Rough figures, taken from calculations and perturbed at random

{"compound": "α-Al2O3", "space_group": "R-3c", "system": "C on O's site next to interstitial Cu", "method": "approximate DFT-HSE06", "remark": "a level of C_O–Cu_i may be missing", "binding energy (positive if they attract) (C_O(0) + Cu_i(+1) → C_O–Cu_i(+1)) [eV]": 1.56}
{"compound": "h-BN", "system": "substitutional carbon on the boron site paired with substitutional carbon on the boron site", "method": "approximate DFT-HSE06", "binding energy (positive if they attract) (C_B(-1) + C_B(0) → C_B–C_B(-1)) [eV]": 0.27}
{"compound": "4H-SiC", "system": "carbon interstitial paired with substitutional vanadium on the silicon site", "method": "approximate DFT-HSE06", "binding energy (positive if they attract) (vanadium_Si(+1) + C_i(+1) → vanadium_Si–C_i(+2)) [eV]": 2.2}
{"compound": "monoclinic Ga2O3", "system": "gallium monovacancy paired with substitutional indium on the gallium site", "method": "approximate DFT-HSE06", "remark": "In_Ga–v_Ga can rearrange into a lower defect; the host may rearrange around v_Ga(-2); v_Ga can rearrange into a lower defect", "binding energy (positive if they attract) (In_Ga(0) + v_Ga(-2) → In_Ga–v_Ga(-2)) [eV]": 0.33}
{"compound": "HfO2", "space_group": "P21/c", "system": "copper diffusing interstitially, monoclinic, charge state +2, unpaired electrons: 1", "method": "approximate DFT-r2SCAN", "migration barrier (in all three dimensions) [eV]": 3.53}
{"compound": "HfZrO4", "space_group": "Pc", "system": "Mg on Hf's site next to Ti on Hf's site, an ordered alloy", "method": "approximate DFT-HSE06", "remark": "the host may rearrange around Mg_Hf–Ti_Hf(+1); the host may rearrange around Mg_Hf(+1); a lower state of Mg_Hf(+1) may be missing", "binding energy (positive if they attract) (Mg_Hf(+1) + Ti_Hf(0) → Mg_Hf–Ti_Hf(+1)) [eV]": 0.48}
{"compound": "SnO2", "space_group": "P42/mnm", "system": "magnesium diffusing interstitially, rutile, charge state +2", "method": "approximate DFT-r2SCAN", "migration barrier (along [0 0 1]) [eV]": 0.15}
{"compound": "HfSiO4", "space_group": "I41/amd", "system": "substitutional fluorine on the oxygen site paired with substitutional aluminum on the silicon site", "method": "approximate DFT-HSE06", "binding energy (positive if they attract) (between neutral defects) [eV]": 6.17}